Machine-learning estimates, not calculations

ML-predicted HSE06 run on rock-salt MgO, single Ni interstitial adjacent to interstitial Li finished: binding energy of the complex formed via Li_i(+1) + Ni_i(0) → Li_i–Ni_i(+1) = 0.21 eV
ML-HSE06 run on bulk 2H-WSe2, one Mg atom in place of a host W atom next to a single Ta atom replacing W finished: binding energy (Fermi level at the valence band's top) = 0.53 eV
ML-estimated HSE06 run on m-HfO2, copper replacing a hafnium atom next to tungsten substituting for hafnium finished: binding energy of the -4 complex = -0.37 eV
surrogate HSE06 run on β-Si3N4, nearest-neighbor pair of a Zr atom occupying a Si site and B on the Si site finished: binding energy of the neutral pair = 0.45 eV
estimated HSE06 run on zinc-blende BAs, nearest-neighbor pair of interstitial Fe and substitutional Mo on the B sublattice finished: binding energy (positive if they attract) (Fermi level at the valence band's top) = -0.6 eV
ML-predicted HSE06 run on bixbyite In2O3, complex of interstitial Mn and Ga on the In sublattice at nearest-neighbour separation (remark: shallow levels aren't counted) finished: ε(+2/+1) − E_V = 2.01 eV
ML-HSE06 run on quartz (SiO2) (P3221), complex of lutetium in place of one silicon atom and an yttrium atom occupying a silicon site (remark: shallow levels aren't counted) finished: energy of the +1/0 transition above the valence band top = 1.25 eV
ML-HSE06 run on wurtzite ZnO, Ge substituting for Zn next to Nb at a site normally held by Zn finished: fixed-charge binding energy for Ge_Zn(+2) + Nb_Zn(+3) → Ge_Zn–Nb_Zn(+5) = -2.18 eV
ML-predicted HSE06 run on CuAu-I ordered InGaAs2, F interstitial immediately neighbouring an empty Ga lattice site, an ordered alloy (remark: shallow levels aren't counted) finished: transition level above valence band (0/-1) = 0.3 eV
surrogate HSE06 run on zinc-blende GaAs, Ca on Ga's site next to interstitial Li finished: pair binding energy at total charge 0 = 0.43 eV
ML-predicted HSE06 run on crystalline InGaZnO4, with Ga and Zn ordered in rows, Mn on In's site next to Re on Ga's site finished: neutral-state association energy = 0.19 eV
ML-estimated HSE06 run on monoclinic ZrO2 (P21/c), P at a Zr site beside Be substituting for Zr finished: binding energy of the pair in charge state +2 = 0.9 eV
ML-HSE06 run on cuprite Cu2O, one Zn atom in place of a host Cu atom and B substituting for Cu on neighbouring sites finished: binding energy (attraction positive) for B_Cu(0) + Zn_Cu(+1) → B_Cu–Zn_Cu(+1) = 0.32 eV
surrogate HSE06 run on w-AlN, Zn in place of one Al atom beside a Mn atom occupying an Al site finished: stabilization energy of the pair in Mn_Al(+1) + Zn_Al(0) → Mn_Al–Zn_Al(+1) = 0.92 eV
ML-HSE06 run on ZrSiO4 (I41/amd), Al_Si-Be_Si pair (remark: shallow levels aren't counted) finished: transition level for 0/-1 relative to the VBM = 1.15 eV
ML-predicted HSE06 run on rhombohedral LaAlO3 (R-3c), interstitial Co atom and a single La vacancy on neighbouring sites (remark: shallow levels aren't counted) finished: energy of the -2/-3 transition below the conduction band bottom = 0.44 eV